Estimates from a network trained on simulations for possibly hypothetical materials (not first-principles results)

a-Nd0.6Ca0.4O1.11N0.12 gate dielectric on SiGe by ML-r2SCAN with hybrid band edges (remark: a learned potential made the glass; this method failed a lab check; 4f levels left out) → conduction band offset (Nd0.6Ca0.4O1.11N0.12 minus SiGe) 1.4 eV
a-Ga0.6Sc0.4O1.5 gate dielectric on GaP by ML-r2SCAN with hybrid band edges (remark: a learned potential made the glass; this method failed a lab check) → conduction band offset (Ga0.6Sc0.4O1.5 minus GaP) 0.4 eV
a-TaSmO4 gate dielectric on InGaAs2 by ML-r2SCAN with hybrid band edges (remark: a learned potential made the glass; this method failed a lab check; 4f levels left out) → conduction band offset (TaSmO4 minus InGaAs2) 2.6 eV
a-Sn0.6Hf0.4O2 gate dielectric on Si by ML-r2SCAN with hybrid band edges (remark: a learned potential made the glass; this method failed a lab check) → conduction band offset (Sn0.6Hf0.4O2 minus Si) -0.4 eV